Values estimated by a neural network for possibly hypothetical materials (not simulated directly).

When a vacant O site in La2FeRhO6 (lanthanum iron rhodium oxide) [P2_1/c, No. 14] is calculated with ML-HSE06 (remark: further charges may be stable), the charge-state transition level (+1/0) referenced to the VBM is 1.08 eV.
We ran ML-r2SCAN+rVV10 with HSE06 band edges on the H interstitial in ZrI2 (zirconium diiodide) [P2_1/m, No. 11] (remark: further charges may be stable) and found that its charge-state transition level (+1/0) referenced to the VBM is 0.25 eV.
When a Ca-on-Ag substitution in AgMg2InTe4 (silver magnesium indium telluride) [I-42m, No. 121] is calculated with ML-r2SCAN+rVV10 with HSE06 band edges (remark: further charges may be stable), the charge-state transition level (+1/0) referenced to the VBM is 2.01 eV.
When Ni on Mg's site in MgAl2S4 [Pnma] is calculated with ML-r2SCAN with HSE06 band edges (remark: further charges may be stable), the charge-state transition level (+1/0) referenced to the VBM is 0.63 eV.
When a vacant Os site in As1 Os1 S1 [P2_1/c, No. 14] is calculated with ML-r2SCAN with HSE06 band edges (remark: further charges may be stable), the charge-state transition level (+1/0) referenced to the VBM is 0.58 eV.
We ran ML-r2SCAN+rVV10 with HSE06 band edges on Cs on S's site in CsCaVS4 [P21/m] (remark: further charges may be stable) and found that its charge-state transition level (+1/0) referenced to the VBM is 1.70 eV.
We ran ML-r2SCAN with HSE06 band edges on P on Ge's site in Ca3Ge4 [P63/m] (remark: further charges may be stable) and found that its charge-state transition level (+1/0) referenced to the VBM is 0.67 eV.
When interstitial Sb in Ba4LaSbSe4 [I4/m] is calculated with ML-r2SCAN with HSE06 band edges (remark: further charges may be stable), the charge-state transition level (+1/0) referenced to the VBM is 0.56 eV.
We ran ML-HSE06 on a F-on-O substitution in KLi4NbO5 (potassium lithium niobium oxide) [P-1, No. 2] (remark: further charges may be stable) and found that its charge-state transition level (+1/0) referenced to the VBM is 4.37 eV.
When a Sr-on-Ag substitution in pirquitasite (silver zinc tin sulfide) [I-4, No. 82] is calculated with ML-r2SCAN with HSE06 band edges (remark: further charges may be stable), the charge-state transition level (+1/0) referenced to the VBM is 1.60 eV.
When a Sb-on-Se substitution in Se5 Te1 [C2, No. 5] is calculated with ML-DD-RSH-CAM (remark: further charges may be stable), the charge-state transition level (+1/0) referenced to the VBM is 0.27 eV.
We ran ML-r2SCAN with HSE06 band edges on a Cl-on-O substitution in Ca1 O7 Te2 [P2_12_12_1, No. 19] (remark: further charges may be stable) and found that its charge-state transition level (+1/0) referenced to the VBM is 2.85 eV.
We ran ML-HSE06 on an O-on-Se substitution in AgScSe2 (silver scandium selenide) [P-3m1, No. 164] (remark: further charges may be stable) and found that its charge-state transition level (+1/0) referenced to the VBM is 0.01 eV.
When a Cd-on-As antisite defect in CdAs2 (cadmium diarsenide) [Pna2_1, No. 33] is calculated with ML-r2SCAN+rVV10 with HSE06 band edges (remark: further charges may be stable), the charge-state transition level (+1/0) referenced to the VBM is 0.81 eV.
We ran ML-HSE06 on the O self-interstitial in LaGdAl2O6 (lanthanum gadolinium aluminum oxide) [R32, No. 155] (remark: further charges may be stable) and found that its charge-state transition level (+1/0) referenced to the VBM is 0.53 eV.
When Nb on Ti's site in BaMg3TiN4 [Cm] is calculated with ML-HSE06 (remark: further charges may be stable), the charge-state transition level (+1/0) referenced to the VBM is 2.84 eV.
We ran ML-r2SCAN with HSE06 band edges on a Li-on-K antisite defect in KLiZn2O3 (potassium lithium zinc oxide) [P4_2/mnm, No. 136] (remark: further charges may be stable) and found that its charge-state transition level (+1/0) referenced to the VBM is 0.46 eV.
When a Mg-on-Ga substitution in InGaO3 (indium gallium oxide) [P6_3/mmc, No. 194] is calculated with ML-HSE06 (remark: further charges may be stable), the charge-state transition level (+1/0) referenced to the VBM is 0.41 eV.
We ran ML-HSE06 on a vacant H site in C6H4N4O3Cd [P2_1/c, No. 14] (remark: further charges may be stable) and found that its charge-state transition level (+1/0) referenced to the VBM is 2.44 eV.
When a vacant Ti site in Ba2 P4 Si1 Ti1 [C2/m, No. 12] is calculated with ML-HSE06 (remark: further charges may be stable), the charge-state transition level (+1/0) referenced to the VBM is 0.73 eV.
We ran ML-HSE06 on an Al-on-Zn substitution in ZnP2O6 (zinc metaphosphate) [P4_2/mnm, No. 136] (remark: further charges may be stable) and found that its charge-state transition level (+1/0) referenced to the VBM is 5.63 eV.
When P on C's site in Mg2B24C [P-4n2] is calculated with ML-r2SCAN with HSE06 band edges (remark: further charges may be stable), the charge-state transition level (+1/0) referenced to the VBM is 3.16 eV.
We ran ML-DD-RSH-CAM on a vacant Nb site in La3 Nb1 O4 S3 [Pna2_1, No. 33] (remark: further charges may be stable) and found that its charge-state transition level (+1/0) referenced to the VBM is 1.27 eV.
We ran ML-HSE06 on a F-on-O substitution in ZnSb2O4 (zinc antimonite) [P4_2/mbc, No. 135] (remark: further charges may be stable) and found that its charge-state transition level (+1/0) referenced to the VBM is 3.29 eV.
When a Ga-on-Te antisite defect in Ga6ThTe8 (gallium thorium telluride) [P-3m1, No. 164] is calculated with ML-r2SCAN with HSE06 band edges (remark: further charges may be stable), the charge-state transition level (+1/0) referenced to the VBM is 0.45 eV.
We ran ML-DD-RSH-CAM on As vacancy in BaMg6Si2As2 [R-3m] (remark: further charges may be stable) and found that its charge-state transition level (+1/0) referenced to the VBM is 1.03 eV.
We ran ML-HSE06 on Si on Al's site in SrLa2Al2O7 [I4/mmm] (remark: further charges may be stable) and found that its charge-state transition level (+1/0) referenced to the VBM is 4.33 eV.
We ran ML-HSE06 on a Ti-on-Sr substitution in orthorhombic perovskite strontium hafnate [Pnma, No. 62] (remark: further charges may be stable) and found that its charge-state transition level (+1/0) referenced to the VBM is 4.51 eV.
We ran ML-HSE06 on an Y-on-Cd substitution in Cd3 S1 Se2 [Cc, No. 9] (remark: further charges may be stable) and found that its charge-state transition level (+1/0) referenced to the VBM is 1.68 eV.
We ran ML-HSE06 on a Cl-on-S substitution in Cu3 Nb1 S2 Se2 [Cmm2, No. 35] (remark: further charges may be stable) and found that its charge-state transition level (+1/0) referenced to the VBM is 1.48 eV.
When N vacancy in C8H6N6NiZn [C2/c] is calculated with ML-DD-RSH-CAM (remark: further charges may be stable), the charge-state transition level (+1/0) referenced to the VBM is 4.05 eV.
When the Se self-interstitial in Ag13 K6 P1 Se13 Ta2 [P-1, No. 2] is calculated with ML-HSE06 (remark: further charges may be stable), the charge-state transition level (+1/0) referenced to the VBM is 0.08 eV.